A (011) slab of AlSn₃Ca₆ (space group P2₁/m) was studied in ML-r²SCAN, where its surface formation energy equals 0.67 J/m2.

Within ML-r2SCAN+rVV10, a (101̄) slab of Sb₂OSe₂ (space group C2/m) is found to have a surface formation energy of 0.25 J/m2.